Surrogate-model predictions

crystal & symmetry & system & functional & remark & result \\
\hline
monoclinic HfO$_2$ & No. 14 & tellurium–sodium complex ($\mathrm{Te_{O}}$–$\mathrm{Na_{Hf}}$) & estimated HSE06 & shallow levels aren't counted & (+3/+1) transition level above the valence band 1.63 eV \\
HfO$_4$Si & No. 141 & tellurium–molybdenum complex ($\mathrm{Te_{O}}$–$\mathrm{Mo_{Hf}}$) & ML-estimated HSE06 & shallow levels aren't counted & (+6/+5) transition level above the valence band 0.1 eV \\
4H-CSi & - & vacancy–lanthanum complex ($\mathrm{V_{C}}$–$\mathrm{La_{Si}}$) & ML-HSE06 & shallow levels aren't counted & (0/-1) acceptor level above the valence band 2.08 eV \\
cubic diamond (C) & - & hydrogen–gold complex ($\mathrm{H_{i}}$–$\mathrm{Au_{C}}$) & ML-estimated HSE06 & shallow levels aren't counted & (-1/-2) double acceptor level above the valence band 3.94 eV \\
monoclinic O$_2$Zr & - & zinc–niobium complex ($\mathrm{Zn_{Zr}}$–$\mathrm{Nb_{Zr}}$) & ML-HSE06 & shallow levels aren't counted & (+1/0) donor level above the valence band 0.99 eV \\
c-Si & - & nitrogen–zinc complex ($\mathrm{N_{i}}$–$\mathrm{Zn_{Si}}$) & ML-HSE06 & shallow levels aren't counted & (+1/0) donor level above the valence band 0.28 eV \\
β-N$_4$Si$_3$ & No. 176 & nitrogen–germanium complex ($\mathrm{N_{Si}}$–$\mathrm{Ge_{Si}}$) & ML-HSE06 & shallow levels aren't counted & (-1/-2) double acceptor level above the valence band 3.78 eV \\
alpha-CaF$_2$ & - & molybdenum–magnesium complex ($\mathrm{Mo_{Ca}}$–$\mathrm{Mg_{Ca}}$) & ML-estimated HSE06 & shallow levels aren't counted & (-1/-2) double acceptor level above the valence band 8.97 eV \\
zinc-blende GaAs & F-43m & Mg on Ga's site next to Nb on Ga's site & estimated HSE06 & shallow levels aren't counted & (0/-1) acceptor level above the valence band 1.01 eV \\
2H-MoS$_2$ & No. 194 & nitrogen–gallium complex ($\mathrm{N_{S}}$–$\mathrm{Ga_{S}}$) & surrogate HSE06 & shallow levels aren't counted & (-1/-2) double acceptor level above the valence band 1.18 eV \\
cubic BAs & F-43m & Na on B's site next to interstitial H & surrogate HSE06 & shallow levels aren't counted & (0/-1) acceptor level above the valence band 0.6 eV \\
ordered Hf$_{0.5}$Zr$_{0.5}$O$_2$ & No. 7 & lithium–silver complex ($\mathrm{Li_{Zr}}$–$\mathrm{Ag_{Zr}}$), ordered mixed crystal & ML-predicted HSE06 & shallow levels aren't counted & (-5/-6) transition level above the valence band 2.53 eV \\